## C4H6O7Sr [P21]
ML-r2SCAN+U results
formation energy: -1.27 eV/atom

## Sn2Ga3 [Cmcm]
ML-DFT-r2SCAN results
formation energy: 0.13 eV/atom

## Pt2N [P-3m1]
ML-DFT-r2SCAN results
formation energy: 0.26 eV/atom

## KY2CuS4 [Cmcm]
ML-r2SCAN+rVV10 results
formation energy: -1.93 eV/atom

## HfVPd6 [R-3m]
ML-DFT-r2SCAN results
formation energy: -0.54 eV/atom

## AlMoRh3 [P-62m]
ML-DFT-r2SCAN results
formation energy: -0.44 eV/atom

## YZrSe2 [P-6m2]
ML-DFT-PBEsol results
formation energy: -1.57 eV/atom

## Ca2GeS3 [P21/m]
ML-HSE06+D3 results
formation energy: -1.65 eV/atom